{"compound": "ZnIr14Ga", "space_group": "Cmmm", "method": "ML-DFT (r2SCAN)", "bulk modulus K [GPa]": 329}
{"compound": "Al21CdSi3Ge3Sb23Pt6", "space_group": "P21", "method": "ML-r²SCAN+rVV10", "bulk modulus K [GPa]": 74}
{"compound": "PtSi6N4", "space_group": "I4/mmm", "method": "ML-DFT (r2SCAN)", "bulk modulus K [GPa]": 198}
{"compound": "Sr6NaTc4O15", "space_group": "C2", "method": "ML-DFT (r2SCAN)", "bulk modulus K [GPa]": 134}
{"compound": "Sr26PbO27", "space_group": "Fm-3m", "method": "ML-DFT (r2SCAN)", "bulk modulus K [GPa]": 92}
{"compound": "Ta6RuSi", "space_group": "Pm-3", "method": "ML-DFT (r2SCAN)", "bulk modulus K [GPa]": 228}
{"compound": "Mg2MnB2", "space_group": "Cmmm", "method": "ML-DFT (r2SCAN)", "bulk modulus K [GPa]": 89}
{"compound": "Ti4Mn6AlSi4Rh", "space_group": "Pm", "method": "ML-DFT (r2SCAN)", "bulk modulus K [GPa]": 126}
{"compound": "Li4H12Se3SO20", "space_group": "Fddd", "method": "ML-DFT (r2SCAN)", "bulk modulus K [GPa]": 35.2}
{"compound": "Pt3AuZn2", "space_group": "P4/mmm", "method": "ML-DFT (r2SCAN)", "bulk modulus K [GPa]": 198}
{"compound": "VLa2ScO6", "space_group": "P21/c", "method": "ML-r²SCAN+U", "bulk modulus K [GPa]": 171}
{"compound": "RaSr2Be31Zn2O36", "space_group": "I-42m", "method": "ML-DFT (r2SCAN)", "bulk modulus K [GPa]": 183}
{"compound": "Al7GaAg8Se16", "space_group": "I212121", "method": "ML-DFT (r2SCAN)", "bulk modulus K [GPa]": 56}
{"compound": "Ag2SnSiS4", "space_group": "Pmn21", "method": "ML-DFT (r2SCAN)", "bulk modulus K [GPa]": 44.4}
{"compound": "YMg2Te3NO9", "space_group": "P-1", "method": "ML-DFT (r2SCAN)", "bulk modulus K [GPa]": 56}
{"compound": "La4Fe3C5", "space_group": "C2/m", "method": "ML-DFT (r2SCAN)", "bulk modulus K [GPa]": 87}
{"compound": "TlMnAs3S6", "space_group": "P31c", "method": "ML-DFT (r2SCAN)", "bulk modulus K [GPa]": 18.1}
{"compound": "Sr2Ni3CuSb4", "space_group": "P-4m2", "method": "ML-DFT (r2SCAN)", "bulk modulus K [GPa]": 80}
{"compound": "Gd3UO4Cl4", "space_group": "Pmm2", "method": "ML-r²SCAN+U", "bulk modulus K [GPa]": 71}
{"compound": "PdPtZn2", "space_group": "Fm-3m", "method": "ML-DFT (r2SCAN)", "bulk modulus K [GPa]": 180}
{"compound": "TiCuBi2SbO9", "space_group": "P-1", "method": "ML-DFT (r2SCAN)", "bulk modulus K [GPa]": 116}
{"compound": "Cr6Si2N", "space_group": "Pmmn", "method": "ML-DFT (PBEsol)", "bulk modulus K [GPa]": 275}
{"compound": "ZnCd3In12As4Se16", "space_group": "P1", "method": "ML-r²SCAN+rVV10", "bulk modulus K [GPa]": 37.3}
{"compound": "Mo6AuSr", "space_group": "R3m", "method": "ML-DFT (r2SCAN)", "bulk modulus K [GPa]": 149}
{"compound": "Cu2BeSiS4", "space_group": "P2221", "method": "ML-DFT (r2SCAN)", "bulk modulus K [GPa]": 93}
{"compound": "Fe2Ni4ZnAl", "space_group": "P4/mmm", "method": "ML-DFT (r2SCAN)", "bulk modulus K [GPa]": 182}
{"compound": "Tl5SrTiAsSe8", "space_group": "P21212", "method": "ML-r²SCAN+rVV10", "bulk modulus K [GPa]": 24.9}
{"compound": "Sc6Ag5Ga", "space_group": "Cmmm", "method": "ML-DFT (r2SCAN)", "bulk modulus K [GPa]": 88}
{"compound": "RbMg2VMoO8", "space_group": "P21/c", "method": "ML-DFT (r2SCAN)", "bulk modulus K [GPa]": 34.9}
{"compound": "Y2Co2Si2C", "space_group": "P63/mmc", "method": "ML-DFT (r2SCAN)", "bulk modulus K [GPa]": 133}
{"compound": "NaBaAlO3", "space_group": "C2/m", "method": "ML-r²SCAN+rVV10", "bulk modulus K [GPa]": 82}
{"compound": "CuK(NbO4)2", "space_group": "P21/m", "method": "ML-DFT (r2SCAN)", "bulk modulus K [GPa]": 53}